Estimates for ideal, clean interfaces

Au(111)/ZrO2(−111) (baddeleyite type) by ML-predicted r2SCAN+rVV10 (remark: this method failed a lab check: a work of adhesion's change between two substrates) → ideal work of separation (W_sep) 0.77 J/m²
MoSi2-type TaNi2(001) on trigonal CuScS2(11-20) by ML-predicted r2SCAN+rVV10 (remark: this method failed a lab check: work of separation) → separation work 2.18 J/m²
Imm2 Cu2SnTe3(101) on Im-3m W(100) by ML-predicted r2SCAN+rVV10 → separation work 3.07 J/m²
fcc Pd(110) on 4H-CdBr2(0001) [4H polytype] by ML-predicted r2SCAN+rVV10 (remark: this method failed a lab check: work of separation) → separation work 0.69 J/m²
bcc Ta(110) on tetragonal HfO2(001) by ML-predicted r2SCAN+rVV10 (remark: this method failed a lab check: work of separation) → separation work 2.29 J/m²
P6/mmm AlB2(0001) on P42/mnm MoO2(100) by ML-predicted r2SCAN+rVV10 → separation work 3.24 J/m²
hexagonal Ti2GaC(0001) on tetragonal Ga2Te5(100) by ML-predicted r2SCAN+rVV10 (remark: this method failed a lab check: work of separation) → separation work 2.83 J/m²
tetragonal CoPt(001) on tetragonal Sr3Ti2O7(001) by ML-predicted r2SCAN+rVV10 (remark: this method failed a lab check: work of separation) → separation work 0.73 J/m²
AlB2-type YSi2(10-10) on fluorite ThO2(110) by ML-predicted r2SCAN+rVV10 (remark: this method failed a lab check: work of separation) → separation work 0.71 J/m²
cubic SiC2N4(100) on cubic Rb2PtCl6(110) by ML-predicted r2SCAN+rVV10 → separation work 0.35 J/m²
hexagonal Mg(0001) on cubic YB12(110) by ML-predicted r2SCAN+rVV10 → separation work 2.53 J/m²
hexagonal NiSb(10-11) on cubic CdS(110) by ML-predicted r2SCAN+rVV10 (remark: this method failed a lab check: work of separation) → separation work 1.15 J/m²